## Cu2AuSiTeS3 (P-1)
ML-r2SCAN shifted to the HSE06 gap results
predicted onset above band gap: 0.174 eV

## Y3Ti3Rh2Ag (P-62m)
ML-DFT-r2SCAN results
transverse sound speed: 2.07 km/s

## TlW3Te3 (P63/m)
ML-DFT-r2SCAN results
mean sound speed: 1.75 km/s

## LaAu2Al4Zr (P4/nmm)
ML-DFT-r2SCAN results
elastic constant (C66): 59.1 GPa

## AgTi2Mn3 (P4/mmm)
ML-DFT-r2SCAN results
log moment slope with log volume: 1.01

## CaIrV2O8 (P-3)
ML-DFT-r2SCAN results
mean field temperature: 29 K

## Rb8Mg3CdPt8O24 (R-3c)
ML-DFT-r2SCAN results
formation energy with spin-orbit coupling: -1.39 eV/atom

## Ba4Al5 (P63/mmc)
ML-DFT-r2SCAN results
isochoric specific heat at 298 K: 0.313 J/(g K)

## AgZn2AlTe4 (I-42m), Al vacancy, in the growth that favours it most
ML-r2SCAN+rVV10 with HSE06 band edges results
remark: further charges may be stable
formation energy with Fermi level at valence band top (charge 0): 2.04 eV

## HfOF2 (C2221)
ML-DFT-r2SCAN results
distance to the next valence band: 0.044 eV

## SrSb6S8 (R-3)
ML-DFT-r2SCAN results
elastic constant (C12): 15 GPa

## FeNiPtRh5 (I4/mmm)
ML-DFT-r2SCAN results
Curie Weiss temperature: 418 K